Calculated results with some random noise added

Crystal; Symmetry; System; Functional; Remark; Result
wurtzite ZnO; -; Al(Zn) diffusing via V(Zn) [-1]; approximate r2SCAN; -; migration energy (within the (0 0 1) plane) 1.89 eV
La2O3; P-3m1; La-site Sc with an adjacent La vacancy, q = -3, hexagonal; approximate r2SCAN; -; migration barrier (within the (0 0 1) plane) 1.8 eV
orthorhombic Si2N2O; -; H_int with charge +1; approximate r2SCAN; -; hopping barrier for long-range diffusion (along [0 0 1]) 1.52 eV
InP; -; In-site Sc with an adjacent In vacancy [-3], zinc-blende; approximate r2SCAN; -; rate-limiting migration barrier (in all three dimensions) 1.72 eV
YOF; R-3m; Be on Y moving with a neighbouring V_Y in charge state -4, rhombohedral; approximate r2SCAN; "The guest and the vacancy have formal charges of one sign, so they may repel, and be kept together only by the definition; The lowest form's or the saddle's largest moves, in the smaller cell and then in HSE06, add up to over 0.8 Å, so HSE06's value is less sure"; hopping barrier for long-range diffusion (within the (0 0 1) plane) 2.23 eV
YF3; -; interstitial B in charge state +3, orthorhombic; approximate HSE06; -; migration enthalpy (along [0 1 0]) 1.01 eV
zinc-blende ZnTe; -; Na on Zn moving with a neighbouring V_Zn in the -3 charge state; approximate r2SCAN; "The guest and the vacancy have formal charges of one sign, so they may repel, and be kept together only by the definition; In r2SCAN a form with the empty site further from the guest, or the host further rearranged, lies up to 0.2 eV below the lowest compact form"; long-range migration barrier (in all three dimensions) 1.08 eV
CdTe; F-43m; migration of interstitial Ru, zinc-blende, charge +2, unpaired electrons: 4; approximate r2SCAN; The search reached its limit of time before it had tried every likely hop, so a lower path is likelier than usual; migration enthalpy (in all three dimensions) 0.13 eV
SiGe; F-43m; Sn migration by the interstitial mechanism, ordered zinc-blende, charge 0; approximate HSE06; -; long-range migration barrier (in all three dimensions) 1.19 eV
Sc2O3; -; Fe_int carrying total charge +1, bixbyite, unpaired electrons: 3; approximate r2SCAN; -; activation energy for migration (in all three dimensions) 0.96 eV
MoS2; -; interstitial Ta atom in charge state 0, bulk 2H, unpaired electrons: 5; approximate r2SCAN; "In r2SCAN a form with the displaced host atom further from the guest, or the host further rearranged, lies up to 0.6 eV below the lowest compact form; If the spin changes on the way, to 1 unpaired electrons, the barrier in r2SCAN could be as low as 1.76 eV; If the spin changes on the way, to 3 unpaired electrons, the barrier in r2SCAN could be as low as 1.78 eV"; migration enthalpy (within the (0 0 1) plane) 2.77 eV
InGaAs2; P-4m2; interstitially diffusing Cu [+1], ordered zinc-blende; approximate r2SCAN; The lowest form's or the saddle's largest moves, in the smaller cell and then in HSE06, add up to over 0.8 Å, so HSE06's value is less sure; diffusion barrier (within the (0 0 1) plane) 0.58 eV
CaF2; Fm-3m; +1 state of Ru atom at an interstitial site, fluorite-type, unpaired electrons: 3; approximate r2SCAN; "1 of the search's elastic bands or relaxations gave no result, which could hide a lower path; r2SCAN's barrier changed by -0.36 eV from the smaller supercell to the larger, so it may not be converged in the cell's size"; migration barrier (in all three dimensions) 2.45 eV
BeO; P63mc; Au in interstitial configuration [+1], wurtzite; approximate HSE06; -; rate-limiting migration barrier (within the (0 0 1) plane) 1.28 eV
4H-SiC; -; Sb on interstitial sites in charge state +3; approximate r2SCAN; -; kinetic barrier to long-range diffusion (within the (0 0 1) plane) 3.76 eV
HfZrO4; -; Ti(i) [+4], ordered ferroelectric; approximate HSE06; The lowest form's or the saddle's largest moves, in the smaller cell and then in HSE06, add up to over 0.8 Å, so HSE06's value is less sure; diffusion barrier (along [1 0 0]) 3.15 eV